CaVAsPO8 in C2/m by ML-HSE06 => estimated band gap 3.37 eV
NaNbAl3ZnN5 in Pbca by ML-HSE06 => estimated band gap 1.30 eV
ErZr3F15 in R-3c by ML-HSE06 (remark: 4f levels left out) => estimated band gap 8.21 eV
Cs2Mg2PtTiSb2O12 in P2 by ML-GW (G0W0 from r2SCAN) => estimated band gap 4.38 eV
Sr11Hf3C2N14 in Ima2 by ML-HSE06 => estimated band gap 2.25 eV
Ag2CdSiTe3S in Cm by ML-HSE06 => estimated band gap 1.25 eV
CaSeO4 in Cmcm by ML-DD-RSH-CAM => estimated band gap 8.62 eV
lanthanum indium oxide (LaInO3) in R3c by ML-DD-RSH-CAM with spin-orbit coupling => estimated band gap 5.33 eV
Cs2K2SnMo6PtO24 in P-1 by ML-HSE06 => estimated band gap 3.58 eV
Ra3S2O9 in P63/mmc by ML-HSE06 => estimated band gap 5.63 eV
thallium cadmium vanadium oxide (TlCd2V3O10) in P21/m by ML-HSE06 => estimated band gap 4.05 eV
La8Sc4Al3BiO24 in P-1 by ML-PBE0 => estimated band gap 5.38 eV
Mo3HCrF23 in P42mc by ML-HSE06 => estimated band gap 3.54 eV
C2H5AgN2O5 in P21/c by ML-HSE06 => estimated band gap 4.27 eV
AuBi17Sb6S36 in Pm by an ML model of an optimally tuned hybrid with spin-orbit coupling => estimated band gap 0.94 eV
LiGeAl2As3 in Pnma by ML-HSE06 => estimated band gap 1.39 eV
TcBe4Cd3Sn8P16 in I-4 by ML-HSE06 => estimated band gap 0.73 eV
GePo in P213 by ML-HSE06 => estimated band gap 0.64 eV
barium gallium fluoride (Ba5Ga2F16) in Ccce by ML-HSE06 => estimated band gap 8.60 eV
cesium sodium plutonium iodide (Cs2NaPuI6) in P-1 by ML-HSE06 => estimated band gap 2.97 eV
cadmium metastannate (CdSnO3) in R3c by an ML model of an optimally tuned hybrid with spin-orbit coupling => estimated band gap 3.04 eV
cadmium zirconium nitride (CdZrN2) in P3m1 by ML-HSE06 => estimated band gap 2.54 eV
Mn6GePo4 in P4/nmm by ML-HSE06 => estimated band gap 1.03 eV
Ba2ZrIrS6 in C2221 by ML-HSE06 => estimated band gap 0.00 eV
Na3Sr15Ag2Ge3Se17 in P4mm by ML-G0W0 with spin-orbit coupling => estimated band gap 0.84 eV
strontium zirconium nitride (Sr7ZrN6) in Pbcn by ML-DD-r2SCANH with spin-orbit coupling => estimated band gap 2.48 eV
mercury protactinium fluoride (HgPaF7) in P21/m by ML-GW (G0W0 from r2SCAN) => estimated band gap 6.96 eV
cesium gold antimonide (Cs2Au3Sb3) in C2 by ML-HSE06 => estimated band gap 1.16 eV
WTe9O30 in R-3 by ML-HSE06 => estimated band gap 3.01 eV
CaH10C11S3O9 in P1 by ML-HSE06 => estimated band gap 3.04 eV
holmium osmium oxide (Ho3OsO7) in C2221 by ML-GW (G0W0 from r2SCAN) (remark: 4f levels left out) => estimated band gap 2.16 eV
Al4Fe2SiTeO16 in Cm by ML-HSE06 => estimated band gap 2.97 eV